- MgAl4SnS8 [Cm]: ML-DFT (r2SCAN) predicted band gap E_g 2.8 eV
- Mg3Hf5N8 [R-3m, rhombohedral]: ML-DFT (r2SCAN) predicted band gap E_g 0.0 eV
- CaCu2GeS4 [Pm]: ML-r2SCAN+rVV10 predicted band gap E_g 0.6 eV
- KNaH10N4 [Cmcm, orthorhombic]: ML-DFT (r2SCAN) predicted band gap E_g 2.9 eV
- Sm3RuGa3 [C2/m, monoclinic]: ML-r2SCAN+rVV10 (remark: 4f levels left out) predicted band gap E_g 0.0 eV
- Ca18Zn12Ga3Sn [Im-3, cubic]: ML-DFT (r2SCAN) predicted band gap E_g 0.0 eV
- TiTl2ZnBiF11 [C2/c]: ML-DFT (r2SCAN) predicted band gap E_g 3.7 eV
- Rb3AgZn2F9 [P-3m1, trigonal]: ML-DFT (r2SCAN) predicted band gap E_g 0.0 eV
- Pd6Cu2Ca [C2/m]: ML-DFT (r2SCAN) predicted band gap E_g 0.0 eV
- Mn3Se2S4 [P3m1, trigonal]: ML-r2SCAN+rVV10 predicted band gap E_g 0.0 eV
- YSc3C2S2 [P3m1, trigonal]: ML-DFT (r2SCAN) predicted band gap E_g 0.1 eV
- Ba2CuSe3 [P4/mmm, tetragonal]: ML-DFT (r2SCAN) predicted band gap E_g 0.0 eV